Estimates, from a fitted model

For each compound: ML-estimated atomic volume [Å³]; ML-estimated highest zone-center phonon frequency [cm⁻¹]; ML-estimated thermal conductivity λ [W/(m K)]; ML-estimated ΔH_f [eV/at.]; ML-estimated bulk modulus [GPa]
La3 Mn1 Sb5 | 27.8, 190, 6.9, -1.03, 65
B2 Ba1 H8 | 10.97, 2400, 3.10, -0.38, 21.7
RbZrF6 | 16.90, 620, 1.70, -3.60, 16.6
Mo1 Si3 | 13.74, 450, 15.9, -0.35, 183
Al1 Pd1 Ta1 | 15.56, 360, 13.7, -0.54, 191
Ca1 O7 V2 Zn1 (space group Ama2, #40) | 13.01, 960, 2.17, -2.52, 68
H4 I3 La1 O11 | 13.62, 1700, 0.97, -1.06, 33.8
Na2 P1 S11 Se1 | 24.8, 590, 1.01, -0.39, 14.8
Sr7Tl2V4Te8O12 | 22.3, 780, 1.23, -2.10, 42.8
Co1 F6 O6 S2 Sr2 | 13.06, 1100, 1.45, -2.59, 49.2
Ce6IN3O4 | 18.87, 580, 2.49, -2.86, 83
Rb0.4Cs0.6 | 103.2, 130, 18.2, -0.07, 2.19
O17 Se5 Tl4 | 16.16, 880, 1.18, -0.84, 29.0
Fe5 Na1 O8 | 10.99, 740, 5.6, -1.74, 160
Ba1 V1 | 34.8, 210, 4.90, 0.21, 19.7
Li2C2O3P10Cs8 | 29.7, 1300, 0.85, -0.79, 15.6
Br1 F6 P1 Te6 | 24.6, 580, 0.72, -1.26, 18.1
Al4 Ho1 Ni1 Si2 | 17.66, 390, 25.3, -0.53, 98
Cs2FGe6 | 27.6, 310, 6.5, -0.59, 28.2
C4H3ClN2 | 11.65, 3300, 2.79, 0.11, 11.5
Ga3 Sr1 | 22.9, 220, 16.3, -0.42, 51
Co1 H8 O8 Se1 | 9.29, 3000, 1.51, -1.03, 31.9
TaSe1.84F0.16 | 21.3, 330, 1.60, -1.02, 65
Mg1 Na1 Nb4 O14 V1 | 12.32, 940, 1.73, -2.78, 127